Output of a DFT surrogate for known or invented materials.

We ran ML-r2SCAN+rVV10 on amorphous Mg45Al33B22 oxynitride with 19% N (remark: a learned potential made the glass) and found that its mass per unit volume is 2.81 g/cm^3.

When amorphous HfO2–SrO (96 mol% HfO2, 4 mol% SrO) is calculated with ML-r2SCAN+rVV10 (remark: a learned potential made the glass), the mass per unit volume is 9.30 g/cm^3.

We ran ML-r2SCAN+rVV10 on amorphous Si67Hf33 oxynitride with 11% N (remark: a learned potential made the glass) and found that its mass per unit volume is 4.55 g/cm^3.

We ran ML-r2SCAN+rVV10 on amorphous Al15Ge23As38Se24 (at.%) (remark: a learned potential made the glass) and found that its mass per unit volume is 4.57 g/cm^3.

When amorphous Ge51Ga34Si11Al4 oxide is calculated with ML-r2SCAN+rVV10 (remark: a learned potential made the glass), the mass per unit volume is 4.01 g/cm^3.

When amorphous Ta2O5–TiO2–Ga2O3 (35.8 mol% Ta2O5, 54 mol% TiO2, 10.2 mol% Ga2O3) is calculated with ML-r2SCAN+rVV10 (remark: a learned potential made the glass), the mass per unit volume is 6.13 g/cm^3.

We ran ML-r2SCAN+rVV10 on amorphous ZnO–La2O3 (83.7 mol% ZnO, 16.3 mol% La2O3) (remark: a learned potential made the glass) and found that its mass per unit volume is 5.86 g/cm^3.

We ran ML-r2SCAN+rVV10 on amorphous Zr49Hf36Y15 oxide (remark: a learned potential made the glass) and found that its mass per unit volume is 6.91 g/cm^3.

We ran ML-r2SCAN+rVV10 on amorphous B2O3–Al2O3–MgO–SnO2 (45.5 mol% B2O3, 19.8 mol% Al2O3, 26.4 mol% MgO, 8.3 mol% SnO2) (remark: a learned potential made the glass) and found that its mass per unit volume is 2.73 g/cm^3.

When amorphous Hf0.91Al0.09O0.9N0.71 is calculated with ML-r2SCAN+rVV10 (remark: a learned potential made the glass), the mass per unit volume is 9.62 g/cm^3.

When amorphous Fe68Sc20Ta12 oxide is calculated with ML-r2SCAN+rVV10 (remark: a learned potential made the glass), the mass per unit volume is 5.52 g/cm^3.

We ran ML-r2SCAN+rVV10 on amorphous In2O3-ZnO (molar ratio 48.1:51.9) (remark: a learned potential made the glass) and found that its mass per unit volume is 6.54 g/cm^3.

When amorphous Co39Hf8B47P6 (at.%) is calculated with ML-DFT-r2SCAN (remark: a learned potential made the glass), the mass per unit volume is 8.09 g/cm^3.

We ran ML-r2SCAN+rVV10 on amorphous Si0.91Y0.09O1.47N0.32 (remark: a learned potential made the glass) and found that its mass per unit volume is 2.68 g/cm^3.

We ran ML-r2SCAN+rVV10 on amorphous Al41Nb37Pb22 oxide (remark: a learned potential made the glass) and found that its mass per unit volume is 5.01 g/cm^3.

When amorphous In40Mg11Se49 (at.%) is calculated with ML-r2SCAN+rVV10 (remark: a learned potential made the glass), the mass per unit volume is 5.40 g/cm^3.

We ran ML-r2SCAN+rVV10 on amorphous Al0.77Si0.23O1.08N0.36 (remark: a learned potential made the glass) and found that its mass per unit volume is 3.04 g/cm^3.

We ran ML-r2SCAN+rVV10 on amorphous MgO–Ga2O3–SnO2 (58.8 mol% MgO, 17.6 mol% Ga2O3, 23.5 mol% SnO2) (remark: a learned potential made the glass) and found that its mass per unit volume is 4.72 g/cm^3.

We ran ML-r2SCAN+rVV10 on amorphous Zr78Al17Se5 (at.%) (remark: a learned potential made the glass) and found that its mass per unit volume is 6.03 g/cm^3.

We ran ML-r2SCAN+rVV10 on amorphous Y0.54B0.46O1.09N0.27 (remark: a learned potential made the glass) and found that its mass per unit volume is 4.19 g/cm^3.

We ran ML-r2SCAN+rVV10 on amorphous Sb37Se48Bi15 (remark: a learned potential made the glass) and found that its mass per unit volume is 5.75 g/cm^3.

We ran ML-r2SCAN+rVV10 on amorphous TeO2-TiO2 (molar ratio 79:21) (remark: a learned potential made the glass) and found that its mass per unit volume is 5.26 g/cm^3.

When amorphous ZrO2–Nb2O5–Ga2O3–B2O3 (57.1 mol% ZrO2, 23.6 mol% Nb2O5, 15 mol% Ga2O3, 4.3 mol% B2O3) is calculated with ML-r2SCAN+rVV10 (remark: a learned potential made the glass), the mass per unit volume is 4.92 g/cm^3.

When amorphous La2O3–SiO2–B2O3 (48.4 mol% La2O3, 43.8 mol% SiO2, 7.8 mol% B2O3) is calculated with ML-r2SCAN+rVV10 (remark: a learned potential made the glass), the mass per unit volume is 5.17 g/cm^3.

We ran ML-r2SCAN+rVV10 on amorphous In59Zn27Pb14 oxide (remark: a learned potential made the glass) and found that its mass per unit volume is 6.86 g/cm^3.

We ran ML-r2SCAN+rVV10 on amorphous Bi2O3–B2O3–TeO2 (52.1 mol% Bi2O3, 18.8 mol% B2O3, 29.1 mol% TeO2) (remark: a learned potential made the glass) and found that its mass per unit volume is 7.23 g/cm^3.

We ran ML-r2SCAN+rVV10 on amorphous La59Nb34Hf7 oxide (remark: a learned potential made the glass) and found that its mass per unit volume is 5.99 g/cm^3.

We ran ML-r2SCAN+rVV10 on amorphous HfO2–La2O3–Al2O3 (63 mol% HfO2, 28.1 mol% La2O3, 8.9 mol% Al2O3) (remark: a learned potential made the glass) and found that its mass per unit volume is 7.34 g/cm^3.

We ran ML-r2SCAN+rVV10 on amorphous Ga21Se51S28 (at.%) (remark: a learned potential made the glass) and found that its mass per unit volume is 3.86 g/cm^3.

We ran ML-r2SCAN+rVV10 on amorphous Si0.57Ba0.28B0.15O0.58N0.71 (remark: a learned potential made the glass) and found that its mass per unit volume is 3.66 g/cm^3.

We ran ML-DFT-r2SCAN on amorphous Fe55Si22B23 (at.%) (remark: a learned potential made the glass) and found that its mass per unit volume is 6.41 g/cm^3.

We ran ML-r2SCAN+rVV10 on amorphous La44As23Te25Se8 (remark: a learned potential made the glass) and found that its mass per unit volume is 5.97 g/cm^3.